Estimates for ideal, clean interfaces

cubic Pd16S7(110)/hexagonal V2GaC(0001) junction; ML-predicted r2SCAN+rVV10; work of separation 4.4 J/m²
P63/m Nb3S4(10-10) on Fm-3m RbBr(100); ML-predicted r2SCAN+rVV10 (remark: this method failed a lab check: work of separation); work of separation 0.8 J/m²